Estimates from a network trained on simulations for materials that may not exist (not first-principles results):

Ca3WO6 [R-3], Tb_Ca, in the growth that favours it most
functional: ML-r2SCAN with HSE06 band edges
remark: further charges may be stable
formation energy with Fermi level at valence band top (charge +1): -3.2 eV

rhombohedral DyOF, Gd_Dy, in the growth that favours it most
functional: ML-r2SCAN with HSE06 band edges
remark: further charges may be stable
formation energy with Fermi level at valence band top (charge +1): -1.0 eV

PtN2S2 [C2/m], H_i, in the growth that favours it most
functional: ML-r2SCAN+rVV10 with HSE06 band edges
remark: further charges may be stable
formation energy with Fermi level at valence band top (charge +1): 0.1 eV

ordered CdTe0.25Se0.75 [R3m], H_i, in the growth that favours it most
functional: ML-r2SCAN+rVV10 with HSE06 band edges
remark: further charges may be stable
formation energy with Fermi level at valence band top (charge +1): 1.2 eV

LaAl3N4 [Cm], N_Al, in the growth that favours it most
functional: ML-r2SCAN with HSE06 band edges
remark: further charges may be stable
formation energy with Fermi level at valence band top (charge +1): 4.2 eV

monoclinic Nd4Al2O9, V_Al, in the growth that favours it most
functional: ML-r2SCAN with HSE06 band edges
remark: further charges may be stable
formation energy with Fermi level at valence band top (charge +1): 2.4 eV

SrB2O4 [Pbcn], Be_B, in the growth that favours it most
functional: ML-r2SCAN with HSE06 band edges
remark: further charges may be stable
formation energy with Fermi level at valence band top (charge +1): 2.3 eV

Ca2SiO4 [P21/c], F_O, in the growth that favours it most
functional: ML-r2SCAN with HSE06 band edges
remark: further charges may be stable
formation energy with Fermi level at valence band top (charge +1): -3.0 eV

Li2MgSi [P-43m], P on Si's site, in the growth that favours it most
functional: ML-r2SCAN with HSE06 band edges
remark: further charges may be stable
formation energy with Fermi level at valence band top (charge +1): 0.4 eV

Cd3TeSe2 [Fdd2], N_Te, in the growth that favours it most
functional: ML-r2SCAN+rVV10 with HSE06 band edges
remark: further charges may be stable
formation energy with Fermi level at valence band top (charge +1): 4.2 eV

C16H18O3 [P21], C vacancy, in the growth that favours it most
functional: ML-r2SCAN with HSE06 band edges
remark: further charges may be stable
formation energy with Fermi level at valence band top (charge +1): 1.1 eV

ordered CuGaSe0.5Te1.5 [C2], V_Se, in the growth that favours it most
functional: ML-r2SCAN with HSE06 band edges
remark: further charges may be stable
formation energy with Fermi level at valence band top (charge +1): 2.5 eV

Sr2CuGaO3S [P4/nmm], La on Sr's site, in the growth that favours it most
functional: ML-r2SCAN with HSE06 band edges
remark: further charges may be stable
formation energy with Fermi level at valence band top (charge +1): -0.2 eV

ordered Hg0.25Cd0.75Te [Pmn21], Te_Cd, in the growth that favours it most
functional: ML-r2SCAN+rVV10 with HSE06 band edges
remark: further charges may be stable
formation energy with Fermi level at valence band top (charge +1): 1.0 eV

LaScO3 [Pnma], Zr_Sc, in the growth that favours it most
functional: ML-r2SCAN with HSE06 band edges
remark: further charges may be stable
formation energy with Fermi level at valence band top (charge +1): -4.3 eV

Ca2Ge3O8 [C2/m], Rh_Ge, in the growth that favours it most
functional: ML-r2SCAN with HSE06 band edges
remark: further charges may be stable
formation energy with Fermi level at valence band top (charge +1): -0.9 eV